Values estimated by a neural network for possibly hypothetical materials:

crystal, space group, system, theory, remark, result
BePd on an AlGaN₂(101̄0) substrate, -, -, ML-r²SCAN with HSE06 band edges, this method failed a lab check, electron barrier 1.88 eV
Sr2Ti4O9Br2, C2/m, Ti vacancy, ML-HSE06 hybrid DFT, further charges may be stable, transition level above valence band (0/-1) 1.26 eV
rhombohedral TaWFeCoSn₂, R3m, -, ML-r2SCAN meta-GGA, without LO-TO splitting, highest zone-center phonon frequency 294 cm-1
B17MoO35, Amm2, -, ML-PBEsol+U, without LO-TO splitting, highest zone-center phonon frequency 1641 cm-1